Surrogate-model predictions

According to ML-HSE06, the Cl_N–Mn_i pair in 2H-AlN has an association energy (Cl_N^{••} + Mn_i^{••} ⇌ (Cl_N–Mn_i)^{••••}, energy released on pairing) of -1.97 eV.
At the ML-predicted HSE06 level, the Ta_Ga–Ti_Ga pair in beta-Ga2O3 in C2/m shows an association energy (Ta_Ga^{×} + Ti_Ga^{×} ⇌ (Ta_Ga–Ti_Ga)^{×}, energy released on pairing) of 0.08 eV.
According to surrogate HSE06, the F_As–Re_Ga pair in zinc-blende AsGa (remark: shallow levels aren't counted) has a donor level (+/0) above Ev of 0.66 eV.
At the estimated HSE06 level, the Cd_Si–I_O pair in zircon-type O4SiZr shows an association energy (Cd_Si^{×} + I_O^{•} ⇌ (Cd_Si–I_O)^{•}, energy released on pairing) of 2.21 eV.
At the ML-predicted HSE06 level, the Ga_Zr–Li_Zr pair in monoclinic O2Zr shows an association energy (neutral defects, energy released on pairing) of 1.24 eV.
According to ML-predicted HSE06, the Ag_C–Va_C pair in cubic diamond (C) (remark: shallow levels aren't counted) has a donor level (+/0) above Ev of 0.96 eV.
At the ML-predicted HSE06 level, the Mo_In–Y_In pair in bixbyite In2O3 in Ia-3 shows an association energy (Mo_In^{•••} + Y_In^{×} ⇌ (Mo_In–Y_In)^{•••}, energy released on pairing) of 0.11 eV.
According to ML-estimated HSE06, the Co_i–Mn_i pair in Si-I (remark: shallow levels aren't counted) has a donor level (+/0) above Ev of 0.81 eV.
At the estimated HSE06 level, the Ga_Al–Cl_i pair in alpha-Al2O3 in R-3c (remark: shallow levels aren't counted) shows an acceptor level (0/-) below Ec of 3.68 eV.
At the ML-predicted HSE06 level, the Cl_O–Fe_Ge pair in rutile GeO2 in P4_2/mnm shows an association energy (neutral defects, energy released on pairing) of 3.18 eV.
At the estimated HSE06 level, Sn on Si's site next to interstitial Li in 4H-SiC in P63mc shows an association energy (Sn_Si^{×} + Li_i^{•} ⇌ (Sn_Si–Li_i)^{•}, energy released on pairing) of 0.17 eV.
According to estimated HSE06, the W_Hf–W_Hf pair in monoclinic HfO2 has an association energy (neutral defects, energy released on pairing) of 0.17 eV.